Output of a DFT surrogate for materials that may not exist (not calculations):

| Crystal | Symmetry | System | Method | Remark | Result |
|---|---|---|---|---|---|
| NdCO3 | Pnma | - | ML-r2SCAN | - | hole effective mass 2.15 m0 |
| WSSe monolayer (S side down) supported on Nb2CS2 | - | - | ML-r2SCAN+rVV10 | - | unrelaxed separation energy per unit area 0.34 J m-2 |
| C2/c LuNbO4(22-1) on Fm-3m Au(111) | - | - | ML-r2SCAN+rVV10 | this method failed a lab check | ideal work of separation (W_sep) 0.96 J m-2 |
| potassium plutonium bromide K5PuBr6 | C2/m | - | ML-r2SCAN+rVV10 | - | effective mass of electrons 24.5 m0 |
| LiRb2SiSb4Se10 | P-1 | P atom occupying a Se lattice site | ML-HSE06 | further charges may be stable | (0/-) level relative to the valence band maximum 0.48 eV |
| V4TmRb2K7Te8O8 | Pm | - | ML-r2SCAN | - | hole effective mass 1.25 m0 |
| Sm8Te3S3N4 | C2/m | - | ML-r2SCAN | - | enthalpy of formation -2.00 eV/atom |
| amorphous tantalum hafnium germanium oxide (Ta0.65Hf0.21Ge0.14O2.325) | - | - | ML-r2SCAN+rVV10 | a learned potential made the glass | modulus of elasticity 95 GPa |
| Nb3B4 (001) [Immm] on top of Bi2Al4O9 (001) [Pbam] | - | - | ML-r2SCAN+rVV10 with HSE06 band edges | this method failed a lab check | n-SBH 1.20 eV |
| barium tin oxide Ba6SnO2 | C2/m | (110) face | ML-RPBE | - | H adsorption energy (RPBE) -0.53 eV |
| MnCo3Si4 | R3 | - | ML-HSE06 | - | predicted Eg 0.14 eV |
| magnesium lead germanide MgPbGe | P63mc | - | ML-r2SCAN+rVV10 | - | enthalpy of formation -0.02 eV/atom |